Surrogate-model predictions

Task: estimate the ML-r2SCAN result for Li migration by the interstitial mechanism in InGaAs2 (P-4m2) (ordered zinc-blende, charge +1).
Answer: rate-limiting migration barrier 0.48 eV

Task: estimate the surrogate HSE06 result for Mo on Ga's site next to W on Ga's site in β-Ga2O3.
Answer: complex binding energy, Mo_Ga(+1) + W_Ga(+1) → Mo_Ga–W_Ga(+2) -0.35 eV

Q: What does surrogate HSE06 give for P_int carrying total charge +1 in Y2O3 (bixbyite)?
A: The long-range migration barrier is 1.52 eV.

Q: What does surrogate HSE06 give for the +1 state of Re_Ga–V_Ga pair in wurtzite GaN?
A: The migration barrier is 3.17 eV.

Q: What does estimated HSE06 give for an interstitial Li atom in the first coordination shell of Bi on the Si sublattice in diamond cubic Si (Fd-3m)?
A: The binding energy of the complex formed via Bi_Si(+1) + Li_i(+1) → Bi_Si–Li_i(+2) is -0.36 eV.

Task: estimate the ML-predicted HSE06 result for a nearest-neighbor pair of Zn replacing a Zr atom and Ti substituting for Hf in Hf0.5Zr0.5O2 in hafnia's polar orthorhombic form, with Hf and Zr in alternate (001) planes.
Answer: pair binding energy at total charge +1 0.43 eV

Task: estimate the surrogate HSE06 result for the nearest-neighbour configuration of Ti at a site normally held by Zn and N occupying one O site in InGaZnO4 (P2/m) (an ordered alloy).
Answer: charge-neutral pair binding energy 2.09 eV

Q: What does ML-predicted HSE06 give for a nearest-neighbor pair of a Nb_Zr substitution and an I_O substitution in monoclinic ZrO2 (P21/c) (remark: shallow levels aren't counted)?
A: The ε(+4/+2) above the valence band maximum is 0.58 eV.

Task: estimate the ML-HSE06 result for interstitial Li next to interstitial N in hexagonal La2O3 (P-3m1).
Answer: binding energy (positive if they attract) (between neutral defects) 2.88 eV

Q: What does surrogate HSE06 hybrid DFT give for the complex formed by a Li dopant on an Al site and a vanadium interstitial in 2H-aluminum nitride (remark: shallow levels aren't counted)?
A: The trap level Et − Ev (+1/0) is 2.29 eV.

Q: What does estimated HSE06 give for Nb on Si's site next to interstitial Co in zircon, ZrSiO4 (remark: shallow levels aren't counted)?
A: The -1/-2 level relative to the VBM is 6.04 eV.

Q: What does estimated r2SCAN give for interstitial Ge with charge 0 in TiO2 (P42/mnm) (rutile)?
A: The rate-limiting migration barrier is 0.97 eV.

Task: estimate the ML-r2SCAN result for Mg on Si moving with a neighbouring V_Si carrying total charge -4 in SiC (4H).
Answer: rate-limiting migration barrier 3.44 eV

Q: What does ML-estimated HSE06 give for the +3 state of interstitial W in SnO (P4/nmm) (tetragonal)?
A: The migration energy is 1.37 eV.

Task: estimate the ML-estimated HSE06 result for a nearest-neighbor pair of interstitial F and Ga replacing a N atom in sinoite (Si2N2O) (remark: shallow levels aren't counted).
Answer: CBM-referenced depth of ε(+3/+2) 6.48 eV

Q: What does estimated HSE06 give for a complex of the S vacancy and a Li interstitial in bulk 2H-MoS2?
A: The binding energy (positive if they attract) (v_S(-1) + Li_i(+1) → v_S–Li_i(0)) is 0.75 eV.

Task: estimate the ML-estimated HSE06 result for a B_Al substitution paired with Ba in place of one Al atom in zinc-blende AlAs.
Answer: defect-pair binding energy for B_Al(0) + Ba_Al(+1) → B_Al–Ba_Al(+1) 0.6 eV

Task: estimate the surrogate r2SCAN result for the +3 state of Lu_i in SiGe (F-43m) (ordered zinc-blende).
Answer: migration barrier 1.69 eV

Q: What does ML-HSE06 give for the Cd_Be-Cu_i pair in wurtzite BeO?
A: The fixed-charge binding energy (q = -1) is 1.44 eV.

Q: What does ML-estimated r2SCAN give for vacancy-mediated Ca diffusion in NiSi2 (Fm-3m) (fluorite-type, on Ni's site, paired with a vacancy of Ni)?
A: The energy barrier for diffusion (excluding formation) is 3.34 eV.

Task: estimate the ML-HSE06 result for the Sn_B substitutional defect adjacent to Ag substituting for B in c-BN (remark: shallow levels aren't counted).
Answer: transition level for 0/-1 relative to the VBM 2.15 eV

Q: What does surrogate HSE06 give for an extra, interstitial lithium atom beside interstitial iron in C (Fd-3m) (remark: shallow levels aren't counted)?
A: The ε(+1/0) above the valence band maximum is 3.39 eV.

Task: estimate the ML-estimated HSE06 result for the O_As substitutional defect and O occupying one As site side by side in zinc-blende GaAs (F-43m) (remark: shallow levels aren't counted).
Answer: ε(+2/0) − E_V 0.48 eV

Task: estimate the ML-predicted HSE06 result for O on Sb's site next to Si on Sb's site in zinc-blende GaSb (F-43m).
Answer: E_B (neutral) 0.64 eV